| formula | space group | method | plasma frequency [eV] |
|---|---|---|---|
| BaCa2Mn12ZnGe13 | No. 71 | ML-r2SCAN meta-GGA | 1.7 |
| Fe3Pt4Rh | P4/mmm | ML-r2SCAN meta-GGA | 5.6 |